Estimates, from a fitted model

Columns: ML-estimated lattice thermal conductivity [W m⁻¹ K⁻¹]; ML-estimated enthalpy of formation [eV/atom]
F-43m FeZrSb: 7.7 -0.58
Ta$_{0.8}$Na$_{0.2}$P$_{0.83}$: 7.2 -0.81
Ga$_3$Br: 1.9 -0.41
Rb$_5$In$_2$Sb$_6$ (No. 62): 0.47 -0.44
CuIn$_{0.55}$Al$_{0.45}$Te$_2$: 4.2 -0.40
Ca$_{3.02}$Er$_{0.98}$Bi$_3$: 1.4 -1.00
MgSnAs$_2$: 9 -0.37
CoCu$_2$Te$_2$: 2.3 -0.16
ZnPdP: 2.6 -0.48
EuZrPd: 2.8 -0.57
Pt$_{0.99}$Rh$_{0.01}$As$_2$: 19 -0.61
Cmcm EuCd3: 1.3 -0.32
K2Al2HfS6: 1.5 -1.63